Formula  Theory  Remark  n (λ = 633 nm)
melt-quenched amorphous AlTaOxNy (Al:Ta = 89:11, O:N = 50:50)  ML-r²SCAN with HSE06's shift  a learned potential made the glass; this method failed a lab check  1.989
melt-quenched amorphous Ca0.57Si0.43O1.43  ML-r²SCAN with HSE06's shift  a learned potential made the glass; this method failed a lab check  1.670
amorphous Ti92Al8 oxide  ML-r²SCAN with HSE06's shift  a learned potential made the glass; this method failed a lab check  2.389
melt-quenched amorphous Ti0.5Zr0.23Ga0.17In0.1O1.865  ML-r²SCAN with HSE06's shift  a learned potential made the glass; this method failed a lab check  2.231
melt-quenched amorphous La0.55Ti0.45O1.725  ML-r²SCAN with HSE06's shift  a learned potential made the glass; this method failed a lab check  2.141
melt-quenched amorphous AlSrSiOxNy (Al:Sr:Si = 72:17:11, O:N = 50:50)  ML-r²SCAN with HSE06's shift  a learned potential made the glass; this method failed a lab check  1.885
melt-quenched amorphous Ta0.52Ga0.29Nb0.19O2.21  ML-r²SCAN with HSE06's shift  a learned potential made the glass; this method failed a lab check  2.027
amorphous Co34Ti28Ge25Te13 oxide  ML-r²SCAN with HSE06's shift  a learned potential made the glass; this method failed a lab check  2.033
amorphous Al64Si16Hf14Nb6 oxide  ML-r²SCAN with HSE06's shift  a learned potential made the glass; this method failed a lab check  1.761
melt-quenched amorphous Cu45H33N22 (mass density 2.516 g cm⁻³)  ML-r²SCAN with HSE06's shift  a learned potential made the glass; this method failed a lab check  2.78
melt-quenched amorphous Si0.78Sr0.11Al0.11O1.835  ML-r²SCAN with HSE06's shift  a learned potential made the glass; this method failed a lab check  1.513
melt-quenched amorphous Mg0.56Al0.24Te0.2O1.32  ML-r²SCAN with HSE06's shift  a learned potential made the glass; this method failed a lab check  1.819
amorphous Si70Al20Ir10 oxide  ML-r²SCAN with HSE06's shift  a learned potential made the glass; this method failed a lab check  1.552
amorphous Cu75Si16Ge9 oxide  ML-r²SCAN with HSE06's shift  a learned potential made the glass; this method failed a lab check  1.929
melt-quenched amorphous B0.7N0.3 (mass density 3.317 g cm⁻³)  ML-r²SCAN with HSE06's shift  a learned potential made the glass; this method failed a lab check  2.98
melt-quenched amorphous SiYAlOxNy (Si:Y:Al = 58:32:10, O:N = 52:48)  ML-r²SCAN with HSE06's shift  a learned potential made the glass; this method failed a lab check  1.945